Please note that all values here are machine-learned estimates of the indicated method's results, not actual calculations or measurements. Some random noise has been added.

The ML-estimated DFT-HSE06 data give the pair binding energy for neutral pair from neutral constituents (energy cost of separating the pair) for a complex of a boron-for-zinc substitution and a niobium interstitial in zinc blende ZnS (F-43m) as about 3.2 eV.
The ML-estimated DFT-HSE06 number for the pairing energy for neutral defects (energy released on pairing) of the Ni_i–As_Te complex in cubic zinc telluride is 1.6 eV.
For the Br_Se substitutional defect and a single Li atom replacing Mo side by side in 1L MoSe<sub>2</sub>, we find the ML-estimated DFT-HSE06 neutral-pair binding energy to be 2.5 eV.
System: C on O's site next to interstitial Al in hexagonal La2O3 (P-3m1); functional: ML-estimated DFT-HSE06; pairing energy (isolated defects minus complex) for neutral defects: 4.7 eV.
